Estimates, from a fitted model

For each compound: ML-estimated band gap [eV]; ML-estimated formation enthalpy [eV/atom]; ML-estimated highest phonon frequency [cm⁻¹]; ML-estimated Young's modulus [GPa]; ML-estimated volume per atom [Å³]
BaZn$_{0.92}$Pd$_{0.08}$GeSe$_4$: 2.20 -1.1 312 43 28.6
Sb2TeS2: 0.83 -0.26 267 41 27.2
Lu(GaS$_2$)$_3$: 2.95 -1.3 406 67 21.7
Cs$_2$KAlH$_6$: 3.89 -0.34 1418 30 19.15
Cs$_2$Cd(MoO$_3$)$_2$: 1.70 -1.9 793 70 18.02
Hg$_{0.96}$Pb$_{0.04}$Al$_2$Se$_4$: 2.40 -0.8 388 52 25.3
K$_2$Be$_3$(As$_2$S$_7$)$_2$: 2.51 -0.61 583 30 22.9
K2FeHg4Te6O20: 2.75 -1.2 770 54 16.04
Ca$_5$Nb$_4$O$_{15}$: 4.06 -3.2 855 180 12.42
SrNb$_2$Rh$_2$Cl$_2$O$_{14}$: 1.97 -1.5 982 76 14.19
Sn$_{0.75}$Ge$_{0.25}$S$_2$: 2.74 -0.48 406 32 25.4
Se$_{0.99}$SO$_{0.01}$: 2.12 0.01 423 17 26.8
BrC$_2$H$_5$N$_6$PbSe: 2.76 0.03 3527 23 13.26
Na5CdSiSbS8: 2.64 -1.0 539 33 23.1
Ca3LuRhO6: 2.60 -2.9 629 180 12.57
Mn$_2$In$_4$Ag$_2$Se$_9$: 1.57 -0.59 227 36 27.1
TlSeCl (P4/nmm): 1.99 -0.61 254 23 28.8
Sr$_3$GaRhO$_6$: 2.62 -2.5 625 160 13.36
RbTbTe2: 2.24 -1.6 145 44 37.0
GeBeCu$_2$Se$_4$ (I-42m): 1.45 -0.46 518 90 20.1
RbTeClO$_3$: 3.48 -1.4 804 28 21.1
Fe$_{0.5}$Mo$_{0.5}$Ga$_2$S$_4$: 1.83 -0.8 433 66 20.6
Rb$_2$SnBr$_{4.92}$I$_{1.08}$: 2.21 -1.3 210 15 36.2
CsRe$_{0.95}$Ru$_{0.05}$O$_4$: 2.55 -1.9 999 21 20.6
Na$_3$CrBr$_6$ (P-31c): 2.11 -1.5 265 20 28.5
BaAl8Se9S4: 3.33 -1.3 501 48 25.0
ZnH8C7IN2O: 2.95 -0.17 3452 13 12.51
Ag$_{0.0256}$Cu$_{0.2944}$Bi$_2$Se$_3$: 0.67 -0.32 183 43 27.9
Cu0.93Fe0.07O: 1.49 -0.8 589 100 10.60
Cd$_{0.25}$Ba$_{0.75}$Ag$_2$P$_2$S$_6$: 2.69 -0.66 577 39 22.4
AgBiSeTe: 0.20 -0.25 148 46 27.1
In$_{1.8}$Cu$_{0.4}$Se$_{2.6}$: 1.08 -0.58 225 46 27.1